Estimates from a network trained on simulations for possibly hypothetical materials

With ML-r2SCAN+rVV10, we obtain for P42/mnm SnO2(100) on I41/amd YSi2(001) (remark: this method failed a lab check) a work of separation W_sep of 2.24 J/m2.

With ML-r2SCAN+rVV10, we obtain for Na3Ba3AsP2 (#1) (temperature: 300) a direction-averaged phonon thermal conductivity of the isotopically pure crystal at 300 K from the Boltzmann transport equation with r2SCAN of 1.23 W m-1 K-1.

Calculations on amorphous Hf–Al–Si–O (16.6 at.% Hf, 12.4 at.% Al, 6.4 at.% Si and 64.6 at.% O) with ML-r2SCAN+rVV10 (remark: a learned potential made the glass) yield a Young modulus of 133 GPa.

With an ML model of a dielectric-dependent hybrid with spin–orbit coupling, we obtain for SrHfO3/LaAl0.5Y0.5O3 on KTa0.5Nb0.5O3(001) (remark: this method failed a lab check) a valence band offset Ev(SrHfO3) − Ev(LaAl0.5Y0.5O3) of -0.45 eV.

With ML-r2SCAN, we obtain for the crystalline W3Ir/a-ZrO2 interface (remark: a learned potential made the glass; this method failed a lab check) a WF_eff of 4.17 eV.

With ML-HSE06, we obtain for LaIrGeN (#129) an estimated band-gap energy of 0.00 eV.

With ML-r2SCAN, we obtain for the (10-11) facet of RbLaO2 (#167) a surface energy γ of 0.61 J/m2.

With ML-r2SCAN, we obtain for the (10-10) facet of Zr3AsTe3 (#176) a work function φ of 4.69 eV.

With ML-r2SCAN+rVV10, we obtain for K2Sr9Eu3U2Br36 (P3) an effective mass of holes of 48 mₑ.

With ML-PBEsol, we obtain for Ca8Nd9In3C4 (#156) (remark: 4f levels left out) an estimated band-gap energy of 0.00 eV.

With ML-HSE06, we obtain for CaGeO2(OH)2 (#9) an estimated band-gap energy of 5.87 eV.

With ML-r2SCAN with HSE06's shift, we obtain for amorphous Ba56Ta44 oxide (remark: a learned potential made the glass; this method failed a lab check) an estimated optical band gap Eg from the Tauc plot of 5.26 eV.

Calculations on La4Pa8Ti2Mn3F (#1) with ML-PBEsol yield a shear modulus G of 34.6 GPa.

Calculations on K4ScBi(IO3)10 (#5) with ML-r2SCANh yield an enthalpy of formation of -0.83 eV per atom.

With ML-r2SCAN, we obtain for amorphous Si–Mg–Ge–O (28.9 at.% Si, 3.1 at.% Mg, 2.4 at.% Ge and 65.6 at.% O) (remark: a learned potential made the glass) a DC dielectric constant of 4.36.

Calculations on the In0.625Al0.25Ga0.125As–Hg0.625Cd0.3125Mg0.0625S heterointerface, (001) orientation, at the in-plane lattice constant of GaAs with ML-HSE06 with spin–orbit coupling (remark: this method failed a lab check) yield a conduction band offset Ec(Hg0.625Cd0.3125Mg0.0625S) − Ec(In0.625Al0.25Ga0.125As) of -0.86 eV.

With ML-r2SCAN+rVV10, we obtain for P63/mmc ScAl3C3(10-10) on P-3m1 MgAl2C2(0001) (remark: this method failed a lab check) a work of separation W_sep of 1.45 J/m2.

With ML-HSE06, we obtain for the (001) facet of Li2HgSnSe4 (#121) (from the bulk band edges) an ionization energy of 5.67 eV.

With ML-PBEsol, we obtain for the (100) facet of RhSbTe (#62) a work function φ of 4.76 eV.

Calculations on CaCu9Sn2 (R-3m) with ML-r2SCAN yield an estimated band-gap energy of 0.00 eV.

With ML-r2SCAN, we obtain for the (11-21) facet of Co5Ga (#189) a surface energy γ of 2.05 J/m2.

Calculations on Ta2IrZn (#99) with ML-r2SCAN yield an enthalpy of formation of -0.32 eV per atom.

Calculations on the (112) surface of Cu2HgSiTe4 (I-4) with ML-r2SCAN yield a surface energy γ of 0.36 J/m2.

With ML-r2SCAN+rVV10, we obtain for the Cd(0001)/monolayer GaSe junction a work of separation without relaxation of 0.34 J/m2.